Estimated by a model fitted to DFT

surrogate HSE06 predicts that a complex of interstitial Ni and Cl substituting for O at nearest-neighbour separation in beta-Ga2O3 has a binding energy associated with Cl_O(+1) + Ni_i(+2) → Cl_O–Ni_i(+3) of -0.81 eV.
ML-predicted HSE06 predicts that the nearest-neighbour pair of Sr substituting for Hf and Re substituting for Zr in HfZrO4 (Pc) (an ordered alloy) has a binding energy (attraction positive) for Re_Zr(+3) + Sr_Hf(-1) → Re_Zr–Sr_Hf(+2) of 0.79 eV.
ML-HSE06 gives a single F atom replacing O immediately neighbouring Nb at a site normally held by Hf in monoclinic HfO2 a binding energy (positive if they attract) (F_O(+1) + Nb_Hf(0) → F_O–Nb_Hf(+1)) of 0.04 eV.
ML-estimated HSE06 predicts that the nearest-neighbour pair of Sn substituting for Al and Ca occupying one Al site in theta-Al2O3 has an energy released by the reaction Ca_Al(0) + Sn_Al(+1) → Ca_Al–Sn_Al(+1) of 0.18 eV.
ML-predicted HSE06 predicts that Nb substituting for Zn directly beside the Cu-on-Zn substitution in wurtzite ZnO has a binding energy for E_F pinned at mid-gap of 0.18 eV.
ML-estimated HSE06 gives an interstitial Co atom next to the In_Zr substitutional defect in m-ZrO2 a binding energy (positive if they attract) (In_Zr(-1) + Co_i(+3) → In_Zr–Co_i(+2)) of 1.03 eV.
ML-predicted HSE06 predicts that a nearest-neighbor pair of rhenium substituting for aluminum and gallium in place of one aluminum atom in 2H-AlN has a binding energy when E_F lies at mid-gap of 0.01 eV.
surrogate HSE06 gives substitutional N on the Ge site next to the Zn_Ge substitutional defect in diamond-cubic Ge (Fd-3m) a binding energy for all-neutral constituents of 1.72 eV.
surrogate HSE06 predicts that N on Te's site next to Si on Zn's site in zinc-blende ZnTe has a binding energy (positive if they attract) (between neutral defects) of 1.97 eV.
ML-predicted HSE06 predicts that In on Sr's site next to P on Ti's site in tetragonal SrTiO3 (I4/mcm) has a binding energy (positive if they attract) (between neutral defects) of 0.24 eV.
ML-HSE06 predicts that the nearest-neighbour pair of a single Mg atom replacing C and Ti substituting for Si in 4H-SiC (P63mc) has a complex binding energy, Mg_C(+2) + Ti_Si(0) → Mg_C–Ti_Si(+2) of 0.97 eV.
ML-HSE06 predicts that interstitial Cu as a nearest neighbour of O occupying one N site in wurtzite GaN has a defect-pair binding energy for O_N(+1) + Cu_i(+1) → O_N–Cu_i(+2) of -0.47 eV.